Machine-learning estimates for real and hypothetical materials (not calculations):

- CaTiPt2 (P4/mmm): ML-r²SCAN B0 114 GPa
- Cl4Li2Zn (P4122): ML-r2SCAN+rVV10 B0 34.7 GPa
- S4TbTh3 (C2/m): ML-r²SCAN B0 113 GPa
- Al4Fe5Ge6Mn11Ni14 (R3m): ML-r²SCAN B0 157 GPa
- Au7Ga9Ge3Mg9Pt8 (P-4m2): ML-r²SCAN B0 116 GPa
- Fe3Mn2Sn (R-3m): ML-r²SCAN B0 115 GPa
- AuLi3 (Fm-3m): ML-r²SCAN B0 35.0 GPa
- As3Au3CuNb (C2/m): ML-r²SCAN B0 103 GPa
- CaGaMn (P63/mmc): ML-r²SCAN B0 49.0 GPa
- RbNaDy2O4 (P63mc): ML-r2SCAN+rVV10 B0 96 GPa
- Ba6Cd5In3Au2 (Cmcm): ML-r²SCAN B0 30.5 GPa
- Co2Pt2Y (I4/mmm): ML-r²SCAN B0 157 GPa
- AsMg2O8RaV (Ama2): ML-r²SCAN B0 83 GPa
- Ge4P3Se (P63/mmc): ML-r2SCAN+rVV10 B0 40.3 GPa
- Al23Sc4 (I4): ML-r²SCAN B0 86 GPa
- Cr3Li4MnO16P4 (Pm): ML-r2SCAN+U B0 93 GPa